Formula  Theory  Remark  Result
Cd0.25Zn0.75O/In0.1875Al0.8125N on ZnO(0001)  ML-HSE06 with spin–orbit coupling  this method failed a lab check  conduction-band edge of In0.1875Al0.8125N above that of Cd0.25Zn0.75O 1.3 eV
CdTe0.375S0.625/In0.9375Al0.0625As0.25P0.75 on MgS(110)  ML-HSE06 with spin–orbit coupling  this method failed a lab check  conduction-band edge of In0.9375Al0.0625As0.25P0.75 above that of CdS0.625Te0.375 0.3 eV
Zn0.5Mg0.5S0.5Se0.25Te0.25/In0.1875Al0.25Ga0.5625As on InP(001)  ML-HSE06 with spin–orbit coupling  this method failed a lab check  conduction-band edge of In0.1875Al0.25Ga0.5625As above that of Zn0.5Mg0.5S0.5Se0.25Te0.25 -0.5 eV
In0.875Al0.125As0.625P0.375/GaSb0.5As0.5 on GaSb(001)  ML-HSE06 with spin–orbit coupling  this method failed a lab check  conduction-band edge of GaAs0.5Sb0.5 above that of In0.875Al0.125As0.625P0.375 0.1 eV